Surrogate-model predictions for materials that may not exist

amorphous Ni57Ti43 oxide by ML-r2SCAN+rVV10 (remark: a learned potential made the glass) => energy of formation from the elements -2.51 eV atom⁻¹
cubic KH(100)/monoclinic Pd5B2(100) interface by ML-r2SCAN+rVV10 (remark: this method failed a lab check) => work of separation W_sep 1.51 J/m²
Zr6O12AlN (10-10) surface (#174) by ML-r2SCAN meta-GGA => surface energy 1.35 J/m²
MgS1−xTex (x = 0.25)/In0.625Ga0.375As0.5625P0.4375 on InP(001) by ML-HSE06 + SOC (remark: this method failed a lab check) => hole barrier from the first layer into the second layer -1.05 eV
CsUO11N3 (#167) by ML-HSE06 hybrid DFT => estimated band gap E_g 4.76 eV
Ta2Ni/AlGaSb2(110) by ML-r2SCAN meta-GGA => areal energy density of the interface 0.81 J/m²
Zn0.4375Cd0.5625Se/Cd0.5625Mg0.4375S on MgS0.5Se0.5(110) by ML-HSE06 + SOC (remark: this method failed a lab check) => electron barrier from the first layer into the second layer 0.26 eV
a-B13Nb33W54 by ML-r2SCAN meta-GGA (remark: a learned potential made the glass) => density ρ 13.93 g/cc
SnCoCuS4 (#74) by ML-r2SCAN and r2SCAN+rVV10 => electronic dielectric constant 11.8
HfSc2CaO6 (#111), Ta-on-Hf substitution (TaHf), in the growth limit that most favours this defect by ML-r2SCAN with HSE06 band edges (remark: further charges may be stable) => formation energy with the Fermi level at midgap -0.84 eV
AlO3H3 (301) surface (#204), from the bulk band edges by ML-HSE06 hybrid DFT => ionization potential (IP) 8.00 eV
RuBa2As (#160) by ML-r2SCAN+rVV10 => Drude plasma frequency 2.61 eV
TiAlN (#129) by ML-r2SCAN meta-GGA => shear modulus of elasticity 109 GPa
Au host with Zr solute at T = 550 K by ML-r2SCAN meta-GGA => free energy of grain boundary segregation -0.21 eV
non-crystalline Sn0.51B0.39Ti0.1OxNy (N/(N+O) = 0.26) by ML-r2SCAN with HSE06's shift (remark: a learned potential made the glass; this method failed a lab check) => estimated Tauc band gap 2.86 eV
tetragonal CuBSe2(103)/TaN(10-10) [P-6m2] interface, fit 3 by ML-r2SCAN+rVV10 (remark: this method failed a lab check) => work of separation W_sep 0.86 J/m²